According to ML-HSE06, the (01-1) surface plane of CoMnV4O12 (#1) (from the bulk band edges) has an electron affinity χ of 5.54 eV.
According to ML-r2SCAN, MnRu20Al2B7 (#225) has a J_s of 0.006 T.
According to ML-HSEsol, ordered In0.75Al0.25P (#31) has a predicted electronic band gap E_g with SOC included of 1.97 eV.
According to ML-r²SCAN with HSE06's shift, amorphous Mg52B48 oxynitride with 21% N (remark: a learned potential made the glass; this method failed a lab check) has a refractive index (633 nm) of 1.680.
According to ML-r2SCAN, FeIrZn (#12) has a product of electrical resistivity ρ and carrier mean free path λ of 13.2 ×10⁻¹⁶ Ω m².
According to ML-r2SCAN, La2Ru2Zn3 (P-1) has a bulk modulus of 82 GPa.
At the ML-r²SCAN+rVV10 level, Al3Ga2Au5S10 (#115) shows a predicted electronic band gap E_g with SOC included of 0.82 eV.
At the ML-r2SCAN level, SrNiZn2Ge (Imm2) shows a luminous transmittance of a 10 nm thick film of 30.3 %.
According to ML-r2SCAN, Sc6CrGe2S14 (P1) has a MFA critical temperature T_c of 13.2 K.
At the ML-r²SCAN+rVV10 level, the Tl(0001)/Al-terminated Nb2AlC(0001) interface (remark: this method failed a lab check) shows a Young's contact angle of 0 °.
At the ML-PBEsol level, Mn3Ge (Pm-3n) shows a tensile modulus of 269 GPa.
According to ML-r2SCAN, Na2TaNbO6 (#99) has a magnitude of the hydrostatic piezoelectric strain constant of 18.91 pC/N.